Estimated by a model fitted to DFT

With estimated DFT-HSE06, we obtain for Ni in an interstitial position next to Ta on the B site in hexagonal BN (remark: shallow levels aren't counted) a double acceptor level (−/2−) above Ev of 5.38 eV.
Calculations on Y on Mg's site next to interstitial Cu in MgO (Fm-3m) with surrogate DFT-HSE06 (remark: shallow levels aren't counted) yield a triple donor level (3+/2+) above Ev of 1.91 eV.
Calculations on Na on the Hf site next to Cd on the Zr site in ordered Hf₀.₅Zr₀.₅O₂ (#7) (an ordered alloy) with ML-predicted DFT-HSE06 (remark: shallow levels aren't counted) yield a donor level (+/0) above Ev of 0.71 eV.
Calculations on P on the N site next to O on the N site in beta-Si₃N₄ (#176) with surrogate DFT-HSE06 (remark: shallow levels aren't counted) yield a transition level (+/−) above Ev of 3.72 eV.
Calculations on H in an interstitial position next to I on the O site in hexagonal La₂O₃ with surrogate DFT-HSE06 (remark: shallow levels aren't counted) yield a transition level (4+/2+) above Ev of 0.75 eV.
With ML-DFT-HSE06, we obtain for Mn on Zn's site next to Si on O's site in InGaZnO4 (P2/m) (an ordered alloy) (remark: shallow levels aren't counted) a double acceptor level (−/2−) above Ev of 2.93 eV.
Calculations on the Ge vacancy next to In on the Ge site in zinc blende Si₀.₅Ge₀.₅ (an ordered alloy) with ML-estimated DFT-HSE06 (remark: shallow levels aren't counted) yield an acceptor ionization energy (0/−) of 0.18 eV.
With ML-predicted DFT-HSE06, we obtain for the In vacancy next to Lu on the In site in bixbyite In₂O₃ (#206) (remark: shallow levels aren't counted) a donor level (+/0) above Ev of 0.84 eV.